Estimates, from a fitted model

# ML-estimated enthalpy of formation [eV atom⁻¹]; ML-estimated T_m [K]; ML-estimated highest phonon frequency [meV]; ML-estimated thermal conductivity [W/(m K)]; ML-estimated Debye temperature θ_D [K]
WBr4O: -1.0 516 90.7 1.00 132
calcium phosphide: -1.3 1817 36.9 3.87 364
Al0.9Mg0.0285In0.0015Zn0.07: -0.05 872 41.7 64 432
MoN0.43O0.43: -0.8 1906 81.4 18.0 448
LuCl0.5F0.5O: -3.7 1962 77.1 4.22 314
BaGaPt4: -0.68 1802 27.8 16.9 239
PrHg2: -0.56 1311 15.7 13.3 171
TiW2: -0.02 2825 43.1 54 363
Ag3BiSe4: -0.18 874 23.4 0.70 146
cubic Pt2Ge11 (Pm-3, No. 200): -0.17 832 30.5 12.3 304
YAg4: -0.21 1224 22.0 61 234
selenium dichloride: -0.34 349 46.5 1.40 137
La2Pb2O5: -2.5 1587 70.8 1.85 234
ErS2: -1.9 1843 47.5 2.57 305
B5H7Te: -0.10 529 375 3.32 251
Mo8O9: -1.5 1763 64.2 15.0 486
Gd5As3: -1.3 2106 23.9 2.43 231
Ga5Sn3: -0.04 417 22.8 26.9 215
Ni2GaAl: -0.56 1632 37.4 64 388
triclinic Cr4Nd2O15 (P-1, No. 2): -2.3 1054 124 2.02 309
LaC: -0.42 1991 87.4 7.1 279
sulfur dichloride: -0.26 293 61.9 1.97 153
EuPt: -1.0 1849 13.5 14.3 173
Ni3Si4: -0.39 1352 49.8 44.6 495
CsSc: 0.12 761 23.1 4.46 105
Ag3Pb: 0.02 870 17.6 58 164
Li2Gd9I2Br3O18: -2.9 1790 93.0 1.17 295
Ag6I4S9: -0.15 667 50.4 0.422 147
P0.68Ti2.32O6: -3.1 1711 132 3.38 593
NaErF4: -4.0 1176 53.8 4.20 360
CeMn2: -0.13 1245 32.9 5.5 238
TiTl2S3O3F12: -2.1 425 130 0.70 174